Machine-learning estimates, not calculations

{"compound": "4H-SiC", "system": "Mo_Si-Sc_C complex", "method": "ML-HSE06", "remark": "shallow levels aren't counted", "thermodynamic +3/+2 level above the valence band [eV]": 0.18}
{"compound": "monoclinic ZrO2", "system": "Sc occupying one Zr site paired with a single Zn atom replacing Zr at nearest-neighbour distance", "method": "estimated HSE06", "binding energy (positive if they attract) (Sc_Zr(-1) + Zn_Zr(0) → Sc_Zr–Zn_Zr(-1)) [eV]": 0.53}
{"compound": "zinc-blende ZnSe", "system": "single Fe atom replacing Zn with the Se vacancy as its nearest neighbour", "method": "surrogate HSE06", "pair binding energy for a Fermi level at mid-gap [eV]": 0.26}
{"compound": "α-SnO", "space_group": "P4/nmm", "system": "P on O's site next to Te on O's site", "method": "ML-estimated HSE06", "binding energy of the pair in charge state -1 [eV]": 0.14}
{"compound": "CaF2", "space_group": "Fm-3m", "system": "Pt migration by the interstitial mechanism, fluorite-type, charge 0", "method": "ML-estimated HSE06", "activation energy for migration [eV]": 1.02}
{"compound": "silicon", "system": "Ba_Si-Li_i complex", "method": "ML-predicted HSE06", "remark": "shallow levels aren't counted", "transition level above valence band (0/-1) [eV]": 0.73}
{"compound": "monoclinic HfO2", "system": "H_i-Ni_i pair", "method": "surrogate HSE06", "charge-conserving binding energy for H_i(-1) + Ni_i(0) → H_i–Ni_i(-1) [eV]": 0.46}
{"compound": "wurtzite AlN", "system": "single K interstitial as a nearest neighbour of Ge on the Al sublattice", "method": "surrogate HSE06", "complex binding energy with E_F at the conduction band's bottom [eV]": 1.26}
{"compound": "β-Ga2O3", "system": "Ag-on-Ga substitution adjacent to a single Be atom replacing Ga", "method": "ML-HSE06", "remark": "shallow levels aren't counted", "-2/-3 charge-state transition energy above the VBM [eV]": 2.53}
{"compound": "ZrN", "space_group": "Fm-3m", "system": "vacancy-mediated Re diffusion, rock-salt, on Zr's site, paired with a vacancy of Zr", "method": "ML-predicted r2SCAN", "migration energy [eV]": 3.97}
{"compound": "B4 ZnO", "system": "N_O substitution beside Mg substituting for Zn", "method": "ML-estimated HSE06", "complex binding energy for total charge 0 [eV]": 0.01}
{"compound": "α-quartz SiO2", "system": "nearest-neighbor pair of antimony substituting for silicon and a Li_Si substitution", "method": "ML-predicted HSE06", "remark": "shallow levels aren't counted", "transition level above valence band (-2/-4) [eV]": 7}
{"compound": "Hf0.5Zr0.5O2 in hafnia's polar orthorhombic form, with Hf and Zr in alternate (001) planes", "system": "In_Zr-Re_Hf complex", "method": "estimated HSE06", "fixed-charge binding energy for In_Zr(-1) + Re_Hf(0) → In_Zr–Re_Hf(-1) [eV]": 0.08}
{"compound": "Si2N2O", "space_group": "Cmc21", "system": "nearest-neighbor pair of a S_N substitution and N at an O site", "method": "ML-HSE06", "complex binding energy, N_O(-1) + S_N(-1) → N_O–S_N(-2) [eV]": -0.3}
{"compound": "AlAs", "system": "interstitial Ge atoms, q = 0, zinc-blende", "method": "estimated HSE06", "migration energy [eV]": 0.81}
{"compound": "rutile SnO2", "system": "F_O-Be_i complex", "method": "surrogate HSE06", "association energy for F_O(+1) + Be_i(+2) → F_O–Be_i(+3) [eV]": -0.74}
{"compound": "wurtzite GaN", "space_group": "P63mc", "system": "Fe on Ga's site next to Si on N's site", "method": "ML-HSE06", "energy released by the reaction Fe_Ga(0) + Si_N(-1) → Fe_Ga–Si_N(-1) [eV]": 0.37}
{"compound": "2H-WS2", "system": "Lu_W substitution next to Ni substituting for W", "method": "ML-estimated HSE06", "binding energy at E_F = the conduction band's bottom [eV]": -0.73}
{"compound": "bixbyite In2O3", "system": "K on In's site next to P on O's site", "method": "estimated HSE06", "binding energy (positive if they attract) (Fermi level at mid-gap) [eV]": 4.03}
{"compound": "zinc-blende ZnS", "system": "Be on the Zn sublattice adjacent to Na at a site normally held by Zn", "method": "ML-estimated HSE06", "energy gain upon Be_Zn(+1) + Na_Zn(-1) → Be_Zn–Na_Zn(0) [eV]": 0.74}
{"compound": "h-BN", "space_group": "P63/mmc", "system": "complex of I replacing a N atom and a H atom at an interstitial site", "method": "ML-HSE06", "remark": "shallow levels aren't counted", "position of the +1/-1 level above the VBM [eV]": 5.03}
{"compound": "α-Al2O3", "system": "one B atom in place of a host Al atom next to a single Y atom replacing Al", "method": "ML-HSE06", "binding energy of the -4 complex [eV]": 1.12}
{"compound": "zinc-blende InP", "system": "complex of a Si_In substitution and interstitial manganese", "method": "ML-HSE06", "complex binding energy for total charge +1 [eV]": 0.14}
{"compound": "CdTe", "space_group": "F-43m", "system": "interstitial Mo diffusion, zinc-blende, charge +4", "method": "ML-r2SCAN", "kinetic barrier to long-range diffusion [eV]": 1.31}